Estimates, from a fitted model

# ML-estimated bulk modulus [GPa]
V<sub>0.8</sub>Bi<sub>3</sub>Sb<sub>0.2</sub>O<sub>7</sub>: 65
Mn-Ti-In compound Mn<sub>2</sub>TiIn: 96
Be<sub>3</sub>Al<sub>1.94</sub>Cr<sub>0.06</sub>Si<sub>6</sub>O<sub>18</sub>: 174
strontium magnesium titanium oxide (Sr<sub>2</sub>MgTi<sub>2</sub>O<sub>7</sub>): 153
NiTe4Au: 51
KCrGe2O6: 89
Au-Co compound AuCo: 169
AgOs2O6: 205
gadolinium manganese aluminum germanide (Gd<sub>2</sub>Mn<sub>0.3</sub>Al<sub>2.75</sub>Ge<sub>3</sub>): 84
Se<sub>3</sub>CoSi<sub>3</sub>: 70
ScRu<sub>2</sub>GeP: 185
tetragonal rubidium tantalum fluoride (Rb<sub>3</sub>TaF<sub>8</sub>) (I4/mmm): 23.4
gadolinium holmium hydride (Gd<sub>3</sub>Ho<sub>2</sub>H<sub>15</sub>): 79
Sc3Sn: 67
europium iodide (Eu<sub>4</sub>I<sub>5</sub>): 20.1
silver monohydride (AgH): 55
neodymium scandium silicide (Nd<sub>2</sub>Sc<sub>3</sub>Si<sub>2</sub>): 65
Ba-Nd-Rh compound BaNdRh<sub>2</sub>: 58
Sn2S2O7: 20.8
copper hydride (CuH<sub>2</sub>): 60
Zn0.05Cu2.95N0.98O0.05: 116
Tm2.92Gd0.08Sb: 59
manganese germanide (MnGe<sub>4</sub>): 92
ZrSb<sub>6</sub>S<sub>2</sub>O<sub>23</sub>: 76